# Neural-network predictions for materials that may not exist (not simulated directly)

amorphous Zn–Sn–Mg–Na–O (15.5 at.% Zn, 13.3 at.% Sn, 11.9 at.% Mg, 3.5 at.% Na and 55.8 at.% O); ML-r2SCAN (remark: a learned potential made the glass); static k value: 12.8
amorphous Al–Mg–Ge–O (27.8 at.% Al, 8.6 at.% Mg, 4.5 at.% Ge and 59.2 at.% O); ML-r2SCAN (remark: a learned potential made the glass); static k value: 8.9